Neural-network predictions for possibly hypothetical materials (not simulated directly).

Calculations on GeMoO$_6$Ra$_2$ (#225) with ML-HSE yield an optical birefringence of 0.004.
With ML-HSE, we obtain for Ag$_2$S$_2$Se$_2$SnTi (#5) an optical birefringence of 0.316.
With ML-HSE, we obtain for ordered Sr$_{0.5}$Ca$_{0.5}$P (#189) an optical birefringence of 0.508.
Calculations on MoO$_{11}$P$_3$Si (#167) with ML-HSE yield an optical birefringence of 0.018.
Calculations on C$_{12}$H$_4$O$_2$S$_5$ (#2) with ML-HSE yield an optical birefringence of 0.613.
With ML-r2SCAN, of the electrons alone, at long wavelengths, we obtain for AlHO$_2$ (#5) an optical birefringence of 0.040.
Calculations on Ba$_2$IrO$_6$Sr (#12) with ML-HSE06, on the structure from r2SCAN, of the electrons alone, at long wavelengths yield an optical birefringence of 0.034.
Calculations on Ba$_2$O$_{32}$Ra$_6$Si$_9$Zr$_3$ (#36) with ML-HSE yield an optical birefringence of 0.021.
With ML-HSE, we obtain for CuNO$_6$Ta (#31) an optical birefringence of 0.142.
Calculations on Ge$_4$P$_8$Sb$_2$Sr$_5$ (#12) with ML-r²SCAN yield an optical birefringence of 0.406.
With ML-r²SCAN, we obtain for NaNb3O8 (Ibam) an optical birefringence of 0.132.
Calculations on CsF$_5$OTiZn (#74) with ML-PBE0, of the electrons alone, at long wavelengths yield an optical birefringence of 0.134.